Estimated by a model fitted to DFT

formula; method; remark; work of separation W_sep [J/m^2]
zirconium disilicide (001) (Cmcm)/Si₃Ge(112) (P-4m2) [diamond structure (110)] interface; surrogate r2SCAN+rVV10; this method failed a lab check: work of separation; 1.95
dicopper tin trisulfide (010) (Cc)/copper germanium selenide (010) (Cc) interface; surrogate r2SCAN+rVV10; -; 1.2
Zr₂Se(010) (Pnnm)/titanium ditelluride (0001) (P-3m1) interface; surrogate r2SCAN+rVV10; -; 1.55
Pm-3n Nb3Ge(111) on Pmn21 Cu2ZnSiS4(010); surrogate r2SCAN+rVV10; this method failed a lab check: work of separation; 2.04
CoPt(001) (P4/mmm)/hafnium carbide (100) (Fm-3m) interface; surrogate r2SCAN+rVV10; -; 3.22
P63/mmc WSe2(0001) on Pnma BaH2(001); surrogate r2SCAN+rVV10; -; 0.35
calcium molybdate (001)/copper(001) interface; surrogate r2SCAN+rVV10; this method failed a lab check: a work of adhesion's change between two substrates; 0.7
vanadium carbide (110)/potassium(110) interface; surrogate r2SCAN+rVV10; this method has passed no lab check, and failed one on pairs that react; 1.33
TaNi₂(110) (I4/mmm)/iron(100) (Im-3m) interface; surrogate r2SCAN+rVV10; -; 4.36
copper(111) (Fm-3m)/strontium nitride bromide (10-11) (R-3m) interface; surrogate r2SCAN+rVV10; this method failed a lab check: work of separation; 0.74
YIr₂(111) (Fd-3m)/cesium dichloroiodide (01-12) (R-3m) interface; surrogate r2SCAN+rVV10; this method failed a lab check: work of separation; 2.64
hafnium(10-11) (P6₃/mmc)/zirconium diboride (11-20) (P6/mmm) interface; surrogate r2SCAN+rVV10; -; 5.01